compound, space group, case, theory, ionization potential [eV]
Ca3Se2S(001) surface, Immm, from the bulk band edges, ML-HSE06 hybrid DFT, 5.2
yttrium oxytelluride(0001) surface, P-3m1, from the bulk band edges, ML-r2SCAN meta-GGA, 4.0